Learned estimates of DFT results for real and hypothetical materials (not calculations)

ML-r2SCAN+rVV10 run on ZnBeP4(1 1 0) slab [C222_1, orthorhombic], from the bulk band edges finished: ionization potential (IP) = 5.3 eV
ML-HSE run on Ag2SnZnS4 [Pmn21], (120) surface, from the bulk band edges finished: ionization potential (IP) = 6.2 eV
ML-HSE run on Al2CaAs2O7(10-14) slab [R32, rhombohedral], from the bulk band edges finished: ionization potential (IP) = 6.9 eV
ML-r²SCAN run on MnMg6As6SeN15(0 1 0) slab [Cc, monoclinic], from the bulk band edges finished: ionization potential (IP) = 5.0 eV
ML-r²SCAN run on BeCaO2(1 0 2) slab [Pnma, orthorhombic], from the bulk band edges finished: ionization potential (IP) = 5.1 eV
ML-r²SCAN run on AcTaO4 [Cmc21], (110) surface, from the bulk band edges finished: ionization potential (IP) = 5.9 eV
ML-HSE run on NbCaNaKAs3(1 2 1) slab [Pnma, orthorhombic], from the bulk band edges finished: ionization potential (IP) = 4.0 eV
ML-HSE run on TiDy2Te2O9(0 0 1) slab [P4_3, tetragonal], from the bulk band edges (remark: 4f levels left out) finished: ionization potential (IP) = 6.6 eV
ML-HSE run on Sr2CuP2O8(2 0 -1) slab [C2/m, monoclinic], from the bulk band edges finished: ionization potential (IP) = 6.1 eV
ML-r2SCAN+rVV10 run on ordered ZnSe0.5S0.5(1 1 0) slab [I-42d, tetragonal], from the bulk band edges finished: ionization potential (IP) = 6.1 eV
ML-r²SCAN run on NiMo2O7 [P-3], (01-11) surface, from the bulk band edges finished: ionization potential (IP) = 8.5 eV
ML-r²SCAN run on Cu2MgSiSe2Te2 [C2], (100) surface, from the bulk band edges finished: ionization potential (IP) = 4.7 eV